We used a machine-learned model to estimate what the named method would give for every value below; these are not calculations or measurements. Some random noise has been added.

ML-predicted r2SCAN puts the work of adhesion (energy per area to part the interface into relaxed surfaces, leaving the impurity where the energy is lower) for an overlayer of Au(111) on MgWO4(010) (wolframite structure) with 10.2 atoms/nm² of F at the buried interface (remark: not checked against measurements) at 0.7 J/m2.
With exchange and correlation described by ML-predicted r2SCAN, the relaxed work of separation for the CoAl(110)-on-rhombohedral MoB2-type MoB2(10-14) interface carrying H at a dose of 4.3e14 cm^-2 (remark: not checked against measurements) is about 2.5 J/m².
The relaxed separation work obtained with ML-predicted r2SCAN for the Pd(111)/spinel-type MgAl2O4(001) stack with Al at an areal density of 3.1 nm^-2 between the layers (remark: not checked against measurements) is about 1.1 J/m2.
Turning to Rh(001) on B-ended aluminium diboride-type NbB2(0001) with F at a dose of 5.2e14 cm^-2 trapped beneath the film (remark: not checked against measurements), the ML-predicted r2SCAN interfacial work of separation amounts to about 1.4 J/m².
With the ML-predicted r2SCAN functional, the work of separation (relaxed separated slabs minus the joined interface, per unit area, with the impurity on its preferred side) for Cu(001) on N-ended tungsten carbide-type TaN(10-12) with C impurities at 2.2e14 cm⁻² between them (remark: not checked against measurements) works out to 1.8 J/m².
Result for an interface holding Mg at 0.44 monolayer coverage between Al(111) and Zr-ended aluminium diboride-type ZrB2(0001) (remark: not checked against measurements), ML-predicted r2SCAN level, interfacial work of separation: 2.3 J/m2.
We report the ML-predicted r2SCAN+rVV10 work of adhesion (energy per area to part the interface into relaxed surfaces, leaving the impurity where the energy is lower) for Cr(110) in contact with rock salt-type VN(110) across an interface containing N at an areal density of 12.7 nm^-2 (remark: this method has passed no lab check, and failed one on pairs that react) as about 2.3 J/m².
